Machine-learning estimates, not calculations

Crystal	Functional	Separation work [J/m²]
hexagonal Pd2Ge(10-10) deposited on orthorhombic RuB2(100)	ML-estimated r2SCAN+rVV10	3.21
hexagonal MgB2(10-11) deposited on hexagonal Mg(0001)	ML-estimated r2SCAN+rVV10	1.61